Rough figures, taken from calculations and perturbed at random.

At the approximate hybrid DFT (HSE06) level, the association energy for neutral pair from neutral constituents (positive means attraction) for potassium at an interstitial site next to a hafnium atom occupying a silicon lattice site (K_i–Hf_Si) in α-quartz SiO2 (remark: the host may rearrange around Hf_Si–K_i(0)) is 0.6 eV.
Applied to beryllium at an interstitial site next to an aluminum atom occupying a gallium lattice site (Be_i–Al_Ga) in GaN, approximate hybrid DFT (HSE06) gives the association energy for neutral pair from neutral constituents (positive means attraction) as about 0.17 eV.
If you need the association energy for neutral pair from neutral constituents (positive means attraction) for a substitutional aluminum impurity next to a substitutional aluminum impurity (AlC–AlC) in diamond (C), approximate hybrid DFT (HSE06) gives about 2.6 eV.
Entry for a chlorine atom occupying a tellurium lattice site next to a chlorine atom occupying a tellurium lattice site (ClTe–ClTe) in ZnTe (remark: the host may rearrange around Cl_Te–Cl_Te(0)): approximate hybrid DFT (HSE06) association energy for neutral pair from neutral constituents (positive means attraction) = about 1.82 eV.
